amorphous Co70Hf30 by ML-r2SCAN (remark: a learned potential made the glass) -> ρ 11.52 g/cc
amorphous 60SnO2-30ZnO-10MgO (mol%) by ML-r2SCAN+rVV10 (remark: a learned potential made the glass) -> ρ 6.14 g/cc
amorphous Si55Mo45 oxynitride with 50% N by ML-r2SCAN+rVV10 (remark: a learned potential made the glass) -> ρ 4.21 g/cc
amorphous 58.2SiO2-27.7B2O3-14.2Na2O (mol%) by ML-r2SCAN+rVV10 (remark: a learned potential made the glass) -> ρ 2.16 g/cc
amorphous La58Ta32Hf10 oxide by ML-r2SCAN+rVV10 (remark: a learned potential made the glass) -> ρ 7.21 g/cc
a-Fe50Zr10B40 by ML-r2SCAN (remark: a learned potential made the glass) -> ρ 6.76 g/cc
amorphous 89.5HfO2-5.3Ta2O5-3.2TiO2-2.1SiO2 (mol%) by ML-r2SCAN+rVV10 (remark: a learned potential made the glass) -> ρ 9.08 g/cc
amorphous 87.6TeO2-3.1Bi2O3-5.2TiO2-4.1SiO2 (mol%) by ML-r2SCAN+rVV10 (remark: a learned potential made the glass) -> ρ 5.61 g/cc
a-Sb21Ge22Se57 by ML-r2SCAN+rVV10 (remark: a learned potential made the glass) -> ρ 4.87 g/cc
amorphous 47.6ZrO2-22Al2O3-30.5SrO (mol%) by ML-r2SCAN+rVV10 (remark: a learned potential made the glass) -> ρ 4.38 g/cc
amorphous Ni99P1 oxynitride with 40% N by ML-r2SCAN+rVV10 (remark: a learned potential made the glass) -> ρ 5.93 g/cc
amorphous Ge36Sn17Te47 by ML-r2SCAN+rVV10 (remark: a learned potential made the glass) -> ρ 5.72 g/cc
amorphous 68.4SiO2-19.1B2O3-8.6Al2O3-3.9La2O3 (mol%) by ML-r2SCAN+rVV10 (remark: a learned potential made the glass) -> ρ 2.48 g/cc
Ir65Fe31P4 metallic glass by ML-r2SCAN (remark: a learned potential made the glass) -> ρ 14.94 g/cc
amorphous 83TiO2-17GeO2 (mol%) by ML-r2SCAN+rVV10 (remark: a learned potential made the glass) -> ρ 3.95 g/cc
amorphous 62SiO2-38ZnO (mol%) by ML-r2SCAN+rVV10 (remark: a learned potential made the glass) -> ρ 3.14 g/cc
amorphous 66.7HfO2-19Al2O3-14.3SrO (mol%) by ML-r2SCAN+rVV10 (remark: a learned potential made the glass) -> ρ 7.14 g/cc
a-Ag29As7S43Ba21 by ML-r2SCAN+rVV10 (remark: a learned potential made the glass) -> ρ 5.36 g/cc
a-Sb50Ge18Te18Se14 by ML-r2SCAN+rVV10 (remark: a learned potential made the glass) -> ρ 5.75 g/cc
amorphous Si88Ba12 oxynitride with 20% N by ML-r2SCAN+rVV10 (remark: a learned potential made the glass) -> ρ 2.90 g/cc
Zr59Mo32W9 metallic glass by ML-r2SCAN (remark: a learned potential made the glass) -> ρ 8.33 g/cc
amorphous La42Ta31Bi18Si9 oxide by ML-r2SCAN+rVV10 (remark: a learned potential made the glass) -> ρ 7.05 g/cc
amorphous 82.4TiO2-17.6Ta2O5 (mol%) by ML-r2SCAN+rVV10 (remark: a learned potential made the glass) -> ρ 5.34 g/cc
a-Y0.87Si0.13O1.177N0.258 by ML-r2SCAN+rVV10 (remark: a learned potential made the glass) -> ρ 4.88 g/cc